At the ML-DFT (r2SCAN) level, In6Ni9Sn2Ir9Rh (space group R-3m) shows an interband ε2 (1.25 eV) of 33.5. At the ML-DFT (r2SCAN) level, Ca2Mg3Sn (space group R-3m) shows an interband ε2 (1.25 eV) of 27.3. According to ML-DFT (r2SCAN), Ca2IrPdGa (space group Imm2) has an interband ε2 (1.25 eV) of 14.5. At the ML-DFT (r2SCAN) level, Y2NiAg (space group Fm-3m) shows an interband ε2 (1.25 eV) of 9.2. At the ML-DFT (r2SCAN) level, LaAgPb (space group P63mc) shows an interband ε2 (1.25 eV) of 28.4. According to ML-DFT (r2SCAN), SrZr2InGaPd (space group C2/m) has an interband ε2 (1.25 eV) of 24.5. According to ML-DFT (r2SCAN), Sr2Cu3Rh2 (space group C2/m) has an interband ε2 (1.25 eV) of 24.7. At the ML-DFT (r2SCAN) level, BaYAg2 (space group P4/mmm) shows an interband ε2 (1.25 eV) of 9.5.